Estimates for ideal, clean interfaces

{"compound": "Pt2Ge3 (100)/BeP2 (11-1) junction", "method": "estimated r2SCAN+rVV10", "remark": "this method failed a lab check: work of separation", "ideal work of separation (W_sep) [J/m2]": 1.77}
{"compound": "RbDyS2 (0001)/HfGeO4 (001) junction", "method": "estimated r2SCAN+rVV10", "ideal work of separation (W_sep) [J/m2]": 0.28}
{"compound": "TiW (100) [bcc (100)]/YRh2 (111) junction", "method": "estimated r2SCAN+rVV10", "ideal work of separation (W_sep) [J/m2]": 3.95}
{"compound": "Pd (111)/Cu (100) junction", "method": "estimated r2SCAN+rVV10", "ideal work of separation (W_sep) [J/m2]": 3.8}
{"compound": "Ru2Si (001)/CaSO4 (010) junction", "method": "estimated r2SCAN+rVV10", "remark": "this method failed a lab check: work of separation", "ideal work of separation (W_sep) [J/m2]": 0.35}
{"compound": "Fm-3m VH2(110) on Fm-3m InTe(110)", "method": "estimated r2SCAN+rVV10", "ideal work of separation (W_sep) [J/m2]": 1.26}
{"compound": "Pnma GeSe(001) on P-3m1 CaMg2As2(0001)", "method": "estimated r2SCAN+rVV10", "ideal work of separation (W_sep) [J/m2]": 0.4}
{"compound": "TiN (100)/TaN (10-10) [P-62m] junction", "method": "estimated r2SCAN+rVV10", "ideal work of separation (W_sep) [J/m2]": 3.44}
{"compound": "PtCoO2 (0001)/SrCaGe (001) junction", "method": "estimated r2SCAN+rVV10", "remark": "this method failed a lab check: work of separation", "ideal work of separation (W_sep) [J/m2]": 3.67}
{"compound": "VB (111)/AlB2-type YSi2 (11-20) junction", "method": "estimated r2SCAN+rVV10", "ideal work of separation (W_sep) [J/m2]": 2.65}
{"compound": "Ta2C (0001)/YSi (001) junction", "method": "estimated r2SCAN+rVV10", "ideal work of separation (W_sep) [J/m2]": 3.17}
{"compound": "Bi2Al4O9 (100)/CuGaS2 (101) junction", "method": "estimated r2SCAN+rVV10", "ideal work of separation (W_sep) [J/m2]": 0.68}
{"compound": "LaMg2 (110)/ThSe2 (101) junction", "method": "estimated r2SCAN+rVV10", "remark": "this method failed a lab check: work of separation", "ideal work of separation (W_sep) [J/m2]": 1.27}
{"compound": "Pm-3m FeRh(100) on P63/mmc Ti(10-11)", "method": "estimated r2SCAN+rVV10", "ideal work of separation (W_sep) [J/m2]": 4.56}
{"compound": "Ta2Si (211)/TiTe2 (0001) junction", "method": "estimated r2SCAN+rVV10", "ideal work of separation (W_sep) [J/m2]": 1.27}
{"compound": "WO3 (001)/TmOI (001) junction", "method": "estimated r2SCAN+rVV10", "ideal work of separation (W_sep) [J/m2]": 0.2}